To the reader: each result here is what a machine-learned model estimates the named functional would give, not a calculation or measurement. Some random noise has been added.

Estimated best-site segregation energy for an interface between WGe2 and Si(111) containing Sn occupying one Si site (remark: an idealized interface) (ML-predicted r2SCAN): -0.2 eV.
In this work, the binding energy (separated minus paired, all defects neutral) for substitutional Te on the O site with interstitial Sc as its nearest neighbour in BeO at the ML-predicted HSE06 level is -0.3 eV.
The ML-predicted HSE06 data give the binding energy (drop in energy from two distant neutral defects to one neutral pair) for Na at a site normally held by In in the first coordination shell of Ta occupying one In site in bixbyite In2O3 as 3.8 eV.
For the interfacial segregation energy (energy at the preferred interface site, taking the semiconductor interior as zero) for one C atom in an interstitial position located at the Si(001)/PdGa (relaxed from COD 8103055) boundary (remark: an idealized interface), the ML-predicted r2SCAN value is about -1.93 eV.
Note that the ML-predicted HSE06 defect-pair binding energy (all species neutral, positive for attraction) for a pair of adjacent defects in SiC (P63mc) comprising an extra N atom between lattice sites and O substituting for C is 3.55 eV.
If ML-predicted r2SCAN is used for substitutional Mg on the Si site at the junction of Re and Si(001) (remark: an idealized interface), the resulting bulk-to-interface transfer energy (dopant energy at the best interface site minus that in the semiconductor) is -3.7 eV.
Estimated pair stabilization energy (energy saved by combining two neutral defects into a neutral complex) for the 1NN complex of the Zr interstitial with interstitial Cu in silicon (ML-predicted HSE06): 0.8 eV.
For a single Mn interstitial placed at the YIn3 (relaxed from COD 1539399)-on-Si(110) interface (remark: an idealized interface), the segregation energy per dopant atom expected from ML-predicted r2SCAN is -1.56 eV.
ML-predicted HSE06 interstitial detachment energy (cost of moving the added interstitial far from the cluster, all species neutral) for a cluster of four Be substituted next to a vacancy in silicon after capturing interstitial Co: 1.4 eV.
Result for the Ru interstitial in the first coordination shell of interstitial Cu in zinc-blende CdTe (remark: all defects neutral), ML-predicted HSE06 level, binding energy: 0.88 eV.
For the first-neighbour pair formed by a single F interstitial and interstitial Au in germanium, the binding energy (energy released when two neutral defects form a neutral pair) expected from ML-predicted HSE06 is 1.3 eV.
Note that the ML-predicted HSE06 total association energy (energy released when the vacancy and all dopants come together, all species neutral) for the B2Sn2V cluster in Si (Fd-3m) is about 3.6 eV.
The value we adopt for the ML-predicted HSE06 binding energy (separated minus paired, all defects neutral) of a vacant B site paired with a single Y atom replacing B at nearest-neighbour distance in zinc-blende BAs is 3.72 eV.
The predicted segregation energy (final minus initial energy as the dopant leaves the semiconductor interior for the best interface site) for interstitial Zr at an interface site in the ScSi/Ge(001) stack (remark: an idealized interface), using ML-predicted r2SCAN, is -2.5 eV.
Next is the first-neighbour pair formed by an interstitial Al atom and substitutional H on the Si site in SiGe, ordered as zinc blende (the real alloy is random), where ML-predicted HSE06 puts the binding energy (drop in energy from two distant neutral defects to one neutral pair) at 4.3 eV.
ML-predicted HSE06 | one Ca atom in place of a host Ge atom and the Fe-on-Ge substitution on neighbouring sites in SiGe, ordered as zinc blende (the real alloy is random) | binding energy (cost of moving the two defects far apart, all species neutral) | about 0.9 eV
Based on ML-predicted r2SCAN, the segregation energy (best interface site versus semiconductor bulk, negative values favour pile-up) for Al at an interstitial site at the boundary between Si(111) and a film of Pd2Ge (remark: an idealized interface) is estimated at -3.10 eV.
